Surrogate-model predictions for known or invented materials (not simulated directly)

Calculations on P4/nmm ZrSiSe(001) on Fm-3m Cs2GeF6(111) with ML-r2SCAN+rVV10 with HSE06 band edges (remark: this method failed a lab check) yield a Schottky barrier to the conduction band of 3.80 eV.
Calculations on a largely disordered Tl3Zr electrode on a-Al2O3 with ML-r2SCAN meta-GGA (remark: a learned potential made the glass) yield an unrelaxed work of separation of 0.99 J/m^2.
Calculations on rocksaline MgMoN2 (10-12) on top of tetragonal CuAlSe2 (101) with ML-r2SCAN+rVV10 (remark: this method failed a lab check) yield a work of separation (WoS) of 1.30 J/m^2.
With ML-r2SCAN+rVV10, we obtain for the (102) facet of Zn4TeS3 (I-42m, #121) a valence band maximum below the vacuum level of 6.01 eV.
Calculations on Y3TiNi4Pd2Au4 (P63mc, #186) with ML-r2SCAN meta-GGA yield a modulus of rigidity (G) of 48.5 GPa.
Calculations on melt-quenched amorphous Si-Sr-Ge-O (cation ratio Si:Sr:Ge = 52:27:21) with ML-r2SCAN+rVV10 (remark: a learned potential made the glass) yield a Young's modulus of elasticity of 61 GPa.
With ML-r2SCAN+rVV10, we obtain for cubic ZnSe (110) on top of trigonal MgCl2 (0001) (remark: this method failed a lab check) a work of separation (WoS) of 0.17 J/m^2.
Calculations on sulfur vacancy migration in Ca3SiS (Pm-3m, #221) (ion charge: -2, path: the easiest) with ML-r2SCAN on a learned potential's paths yield a diffusion energy barrier of 2.85 eV.
With ML-r2SCAN+rVV10, we obtain for melt-quenched amorphous Si-Sr-O (cation ratio Si:Sr = 58:42) (remark: a learned potential made the glass) a Young's modulus of elasticity of 63 GPa.
With ML-r2SCAN+rVV10, we obtain for a neutral Mg vacancy in Mg2TeSe (P63/mmc) (Mg-rich) an E_f of 3.03 eV.
Calculations on Rb2Zn3Cd12Si2Te19 (P63/mmc, #194) with ML-r2SCAN meta-GGA yield a modulus of rigidity (G) of 12.4 GPa.
With ML-r2SCAN+rVV10 with HSE06 band edges, we obtain for hexagonal BN (0001) with a cubic CdF2 (111) overlayer, coincidence cell 2 a hole barrier from the film into the substrate of -2.85 eV.